Estimates for ideal, clean interfaces

{"compound": "film of La (001) on Ca-ended orthorhombic perovskite-structured CaZrO3 (010)", "method": "ML-predicted r2SCAN+rVV10", "remark": "this method failed a lab check: a work of adhesion's change between two substrates", "W_sep [J m⁻²]": 1.1}